Machine-learning estimates, not calculations

compound	theory	remark	work of separation [J/m²]
WC(10-10)/GaSb(111)B junction	surrogate r2SCAN+rVV10	this method failed a lab check: work of separation	1.65
Nb3B2(100)/Al(100) junction	surrogate r2SCAN+rVV10	-	4.04
TiGe2(010)/SrMg2Bi2(0001) junction	surrogate r2SCAN+rVV10	this method failed a lab check: work of separation	1.22
Hf2N2S(0001)/Li2O(111) junction	surrogate r2SCAN+rVV10	-	0.43